Surrogate-model predictions

We ran surrogate r2SCAN+rVV10 on Zr(0001)/IrO₂(100) (rutile structure) (remark: this method has passed no lab check, and failed one on pairs that react) and found that its work of separation is 6.34 J m-2.
We ran surrogate r2SCAN+rVV10 on Cu(001)/HfO₂(001) (tetragonal zirconia structure) (remark: this method failed a lab check: a work of adhesion's change between two substrates) and found that its work of separation is 1 J m-2.
We ran surrogate r2SCAN+rVV10 on an orthorhombic NiSi(001)/tetragonal SrO₂(001) stack (remark: this method failed a lab check: work of separation) and found that its work of separation is 2.45 J m-2.
We ran surrogate r2SCAN+rVV10 on a cubic Ir₃Ge₇(100)/L21 Co₂MnAl(100) stack and found that its work of separation is 3.13 J m-2.
When a rhombohedral Ti₈C₅(0001)/orthorhombic LaYO₃(110) stack is calculated with surrogate r2SCAN+rVV10 (remark: this method failed a lab check: work of separation), the work of separation is 2.23 J m-2.
When a hexagonal Zr₃Al₃C₅(0001)/cubic Li₂S(110) stack is calculated with surrogate r2SCAN+rVV10 (remark: this method failed a lab check: work of separation), the work of separation is 1.06 J m-2.
When a fcc Ni(111)/orthorhombic CuTe(001) stack is calculated with surrogate r2SCAN+rVV10, the work of separation is 1.39 J m-2.
When a cubic RuAl(100)/orthorhombic Sr₃Sn₂O₇(100) stack is calculated with surrogate r2SCAN+rVV10 (remark: this method failed a lab check: work of separation), the work of separation is 1.34 J m-2.
We ran surrogate r2SCAN+rVV10 on Mg(0001)/Al₂O₃(11−20) (corundum structure) (remark: this method failed a lab check: a work of adhesion's change between two substrates) and found that its work of separation is 1.12 J m-2.
When P-6m2 NbN(10-10) on P21/m ZrTe3(10-1) is calculated with surrogate r2SCAN+rVV10, the work of separation is 0.51 J m-2.
When an orthorhombic MgSiN₂(010)/orthorhombic SrCO₃(101) stack is calculated with surrogate r2SCAN+rVV10, the work of separation is 1.15 J m-2.
When a rhombohedral InF₃(10-14)/rhombohedral CaCO₃(10-14) stack is calculated with surrogate r2SCAN+rVV10, the work of separation is 1.68 J m-2.